Surrogate-model predictions for possibly hypothetical materials (not first-principles results):

[ML-r²SCAN] Ag6Zn9Ti2Ta5Zr3 (P312, #149): mean sound speed = 2.6 km/s
[ML-r²SCAN] GaCa2AgO4 (I-42m, #121): distance to the next conduction band = 3.8 eV
[ML-r²SCAN+rVV10] C8H6F4CuN4 (P21/c, #14): electron density of states mass = 14 m_e
[ML-r²SCAN with HSE06 band edges] La2SiO5 (C2/c), I on O's site, in the growth that favours it most (remark: further charges may be stable): formation energy with Fermi level at valence band top (charge +1) = -1.4 eV
[ML-r²SCAN+rVV10] KCd2GaS4 (Pmn21), neutral K vacancy: change of the net moment by a vacancy = 0.19 μB
[ML-r²SCAN+rVV10] Na (110) bonded to wolframite-type ZnWO4 (010) (remark: this method failed a lab check): work of adhesion (at most twice the metal's surface energy) = 0.5 J/m²
[ML-r²SCAN] VRuGa (P63/mmc): unscreened plasma energy of free electrons = 4.2 eV
[ML-r²SCAN+U] Mn24GeSi7O32F16 (Cm, #8): lead of parallel spins over the best other order = -29 meV per magnetic atom